These calculated values have been blurred a little, so none is exact

According to approximate r2SCAN, fluorine migration by the vacancy mechanism in MgO (space group Fm-3m) (rock-salt, on O's site, paired with a vacancy of O, charge +1) (remark: At the highest saddle the closed shell isn't the lowest electronic state) has a long-range migration barrier (in all three dimensions) of 4.34 eV.
At the approximate r2SCAN level, substitutional Be on the Zn sublattice diffusing with a Zn vacancy with charge -2 in ZnTe (space group F-43m) (zinc-blende) shows an activation energy for migration (in all three dimensions) of 1.48 eV.
According to approximate r2SCAN, interstitial Sn diffusion in WSe2 (space group P63/mmc) (bulk 2H, charge +2) (remark: r2SCAN's barrier changed by -0.26 eV from the smaller supercell to the larger, so it may not be converged in the cell's size) has a migration barrier (within the (0 0 1) plane) of 1.05 eV.
At the approximate r²SCAN level, migration of the vanadium interstitial in diindium trioxide (space group Ia-3) (bixbyite, +3 charge state, unpaired electrons: 2) shows a migration barrier (in all three dimensions) of 1.92 eV.
At the approximate r2SCAN level, B-site La with an adjacent B vacancy in the -3 charge state in zinc-blende BAs shows a diffusion barrier (in all three dimensions) of 3.1 eV.
According to approximate r2SCAN, vacancy-mediated Cd diffusion in CaF2 (space group Fm-3m) (fluorite-type, on Ca's site, paired with a vacancy of Ca, charge -2) has a migration barrier (in all three dimensions) of 2.15 eV.
At the approximate r2SCAN level, Sn hopping via vacancies in Al2O3 (space group C2/m) (θ-phase, on Al's site, paired with a vacancy of Al, charge -2) (remark: The r2SCAN search in the smaller supercell gave a path whose top lies 0.3 eV above this path's highest saddle in that same cell) shows a migration barrier (along [0 1 0]) of 2.54 eV.
At the approximate r2SCAN level, Zn on the Y site paired with a Y vacancy in the -4 charge state in bixbyite Y2O3 (remark: The guest and the vacancy have formal charges of one sign, so they may repel, and be kept together only by the definition) shows a hopping barrier for long-range diffusion (in all three dimensions) of 2.31 eV.
According to approximate r2SCAN, the Br interstitial carrying total charge +1 in TiO2 (anatase) has a diffusion barrier (in all three dimensions) of 0.96 eV.
According to approximate HSE06, interstitially diffusing Ge carrying total charge +2 in garnet Y3Al5O12 has a diffusion barrier (along [1 1 -1]) of 1.05 eV.
According to approximate HSE06, the 0 state of interstitially diffusing Mn in diamond (unpaired electrons: 1) (remark: If the spin changes on the way, to 3 unpaired electrons, the barrier in r2SCAN could be as low as 1.38 eV; If the spin changes on the way, to 3 unpaired electrons, the barrier in HSE06 could be as low as 0.82 eV) has a diffusion barrier (in all three dimensions) of 1.6 eV.
According to approximate r2SCAN, diffusing He interstitials in charge state 0 in CdTe (zinc-blende) has a long-range migration barrier (in all three dimensions) of 0.42 eV.
At the approximate r2SCAN level, the +1 state of mobile interstitial N in Cu2O (space group Pn-3m) (cuprite, unpaired electrons: 2) shows a rate-limiting migration barrier (in all three dimensions) of 0.93 eV.
At the approximate r2SCAN level, B interstitial with charge +3 in ZrSiO4 (zircon-type) shows a long-range migration barrier (along [0 0 1]) of 0.71 eV.
According to approximate HSE06, mobile interstitial As [+1] in MoS2 (space group P63/mmc) (bulk 2H, unpaired electrons: 2) (remark: r2SCAN's barrier changed by -0.21 eV from the smaller supercell to the larger, so it may not be converged in the cell's size; If the spin changes on the way, to 0 unpaired electrons, the barrier in r2SCAN could be as low as 0.26 eV; If the spin changes on the way, to 0 unpaired electrons, the barrier in HSE06 could be as low as 0.18 eV) has a rate-limiting migration barrier (within the (0 0 1) plane) of 0.75 eV.
At the approximate HSE06 level, the -3 state of N_i in rhombohedral YOF (remark: In r2SCAN a form with the displaced host atom further from the guest, or the host further rearranged, lies up to 0.5 eV below the lowest compact form; In r2SCAN the search met a form with two or more host atoms on other elements' sites, 1.3 eV under the path's top) shows a rate-limiting migration barrier (within the (0 0 1) plane) of 2.59 eV.
At the approximate HSE06 level, Ni(i) carrying total charge 0 in bixbyite Sc2O3 shows a kinetic barrier to long-range diffusion (in all three dimensions) of 0.98 eV.
According to approximate r2SCAN, the interstitial W atom [+2] in SnO (space group P4/nmm) (tetragonal, unpaired electrons: 2) (remark: The search reached its limit of time before it had tried every likely hop, so a lower path is likelier than usual; r2SCAN's barrier changed by +0.36 eV from the smaller supercell to the larger, so it may not be converged in the cell's size; If the spin changes on the way, to 0 unpaired electrons, the barrier in r2SCAN could be as low as 2.15 eV; If the spin changes on the way, to 0 unpaired electrons, the barrier in HSE06 could be as low as 2.08 eV) has an activation energy for migration (within the (0 0 1) plane) of 2.58 eV.
At the approximate r2SCAN level, Ti on Ge moving with a neighbouring V_Ge with charge -4 in rutile GeO2 shows a long-range migration barrier (along [0 0 1]) of 3.2 eV.
According to approximate r2SCAN, interstitially diffusing Mg in the +2 charge state in La2O3 (space group P-3m1) (hexagonal) (remark: The lowest form's or the saddle's largest moves, in the smaller cell and then in HSE06, add up to over 0.8 Å, so HSE06's value is less sure) has a rate-limiting migration barrier (within the (0 0 1) plane) of 0.64 eV.
According to approximate r2SCAN, the interstitial Pd atom with charge 0 in α-quartz SiO2 has an activation energy for migration (along [0 0 1]) of 0.32 eV.
At the approximate r2SCAN level, Ge_int [0] in LaAlO3 (space group R-3c) (rhombohedral) (remark: r2SCAN's barrier changed by -0.39 eV from the smaller supercell to the larger, so it may not be converged in the cell's size) shows a rate-limiting migration barrier (in all three dimensions) of 1.61 eV.
According to approximate r2SCAN, vacancy-assisted Ti on Ga sites (with V_Ga) [-2] in zinc-blende GaSb has an energy barrier for diffusion (excluding formation) (in all three dimensions) of 1.11 eV.
According to approximate r2SCAN, Co_int, q = 0 in 3C-SiC (unpaired electrons: 1) has a migration energy (in all three dimensions) of 2.42 eV.
According to approximate r2SCAN, B_int in the +3 charge state in HfO2 (space group P21/c) (monoclinic) has a rate-limiting migration barrier (along [0 0 1]) of 0.15 eV.
According to approximate r2SCAN, vacancy-mediated Cu_Zr (V_Zr partner) in rock-salt ZrN has an energy barrier for diffusion (excluding formation) (in all three dimensions) of 2.82 eV.
At the approximate HSE06 level, the Ga interstitial [+1] in Hf0.5Zr0.5O2 in hafnia's polar orthorhombic form, with Hf and Zr in alternate (001) planes shows a long-range migration barrier (along [1 0 0]) of 1.82 eV.
According to approximate HSE06, zinc migration by the interstitial mechanism in AlN (space group P63mc) (wurtzite, charge +2) has a long-range migration barrier (within the (0 0 1) plane) of 0.59 eV.
According to approximate r2SCAN, diffusing Br interstitials with charge +1 in GaN (wurtzite) (remark: In r2SCAN a form with the displaced host atom further from the guest, or the host further rearranged, lies up to 0.2 eV below the lowest compact form) has a rate-limiting migration barrier (within the (0 0 1) plane) of 1.35 eV.
According to approximate HSE06, Pt interstitial in charge state +2 in hafnon, HfSiO4 has a long-range migration barrier (along [0 0 1]) of 1.15 eV.